README: all listed values are machine-learned estimates of what the stated method would give and should not be cited as calculations or measurements. Some random noise has been added.

Within surrogate r2SCAN, the relaxed work of adhesion for a film of silver (001) on tetragonal zirconia-type zirconia (101) with aluminum at a dose of 4.4e14 cm^-2 at the interface (remark: not checked against measurements) comes to 0.8 J m-2.
The surrogate r2SCAN+rVV10 work of separation (relaxed separated slabs minus the joined interface, per unit area, with the impurity on its preferred side) for indium tantalate (010) covered first with chlorine at a coverage of 3/4 ML and then with silver (111) (remark: this method failed a lab check: a work of adhesion's change between two substrates) is 0.5 J m-2.
The relaxed work of separation (impurity left on the energetically preferred surface) for the iridium (001)/rutile-type titanium dioxide (100) junction incorporating a sheet density of 4.9e14 nitrogen atoms per cm² (remark: this method failed a lab check: a work of adhesion's change between two substrates), according to surrogate r2SCAN+rVV10, is 0.98 J m-2.
Applied to gold (111) on Re-terminated rhenium diboride (0001) with 3/4 ML of aluminum between them (remark: not checked against measurements), surrogate r2SCAN gives the relaxed separation work (lower of the values for leaving the impurity on the film or on the substrate) as 2.87 J m-2.
Applied to gold (001)/ditantalum boride (101) with 6.1 atoms of boron per square nanometre between film and substrate (remark: not checked against measurements), surrogate r2SCAN gives the relaxed separation energy per unit area as about 2.7 J m-2.
Estimated work of adhesion (energy per area to part the interface into relaxed surfaces, leaving the impurity where the energy is lower) for a layer of iridium (111) on a substrate of palladium silicide (11-21) with 9.4 atoms/nm² of boron sandwiched between them (remark: this method has passed no lab check, and failed one on pairs that react) (surrogate r2SCAN+rVV10): 3.13 J m-2.
We report the surrogate r2SCAN+rVV10 separation energy per unit area (after relaxation, impurity kept on the side that minimizes the energy) for ruthenium (0001) in contact with Zr-terminated calcium zirconate (010) across an interface containing 4.2 atoms of nitrogen per square nanometre (remark: this method failed a lab check: a work of adhesion's change between two substrates) as 1.26 J m-2.
Within surrogate r2SCAN+rVV10, the relaxed work of separation for the CuAu (101)/rock salt-type tantalum nitride (110) interface after the addition of 6.1 atoms/nm² of hydrogen (remark: this method has passed no lab check, and failed one on pairs that react) comes to 1.3 J m-2.
With exchange and correlation described by surrogate r2SCAN, the relaxed separation energy per unit area for an interface holding 11.4 manganese atoms per square nanometre between osmium (0001) and vanadium monoboride (111) (remark: not checked against measurements) is 5.24 J m-2.
The surrogate r2SCAN+rVV10 result for the relaxed interfacial work of separation of magnesium oxide (001) covered first with oxygen at a dose of 1.1e15 cm^-2 and then with aluminum (001) (remark: this method failed a lab check: a work of adhesion's change between two substrates) is 1.03 J m-2.
Note on CuAu (101) on C49-type titanium disilicide (010) with oxygen at a coverage of 1/3 ML trapped beneath the film (remark: not checked against measurements): film-substrate work of separation (including relaxation, with the impurity remaining on the surface where it is more stable) with surrogate r2SCAN is 1.3 J m-2.
The surrogate r2SCAN data give the relaxed film-substrate work of separation for a layer of platinum (111) on a substrate of O-terminated PtCoO₂ (0001) with 6.3e14 atoms/cm² of chlorine sandwiched between them (remark: not checked against measurements) as 0.1 J m-2.
Property: relaxed adhesion energy (work per area to split the interface, minimized over which surface keeps the impurity); system: the palladium (001)/Sr-terminated strontium hafnate (101) interface with a sheet density of 1.1e15 fluorine atoms per cm² (remark: not checked against measurements); surrogate r2SCAN value: 0.4 J m-2.
Property: work of separation; system: cadmium (0001) bonded to lithium tantalate (11-20) with a sheet density of 9.8e14 chlorine atoms per cm² in between (remark: not checked against measurements); surrogate r2SCAN value: 0.6 J m-2.
The surrogate r2SCAN+rVV10 prediction for the work of separation (relaxed, with the impurity staying on whichever surface gives the lower energy) of a film of nickel (001) on TiO2-terminated strontium titanate (001) with carbon impurities at 6.6e14 cm⁻² at the interface (remark: this method failed a lab check: a work of adhesion's change between two substrates) is 1.2 J m-2.
[surrogate r2SCAN] The relaxed interfacial work of separation for tin dioxide (101) coated with palladium (001), with 7.4 zirconium atoms per square nanometre at the boundary (remark: not checked against measurements) is 3.5 J m-2.
The relaxed adhesion energy (work per area to split the interface, minimized over which surface keeps the impurity) for an interface holding 7.5e14 atoms/cm² of carbon between bismuth (0001) and cobalt disilicide (110) (remark: not checked against measurements), according to surrogate r2SCAN, is 0.0 J m-2.
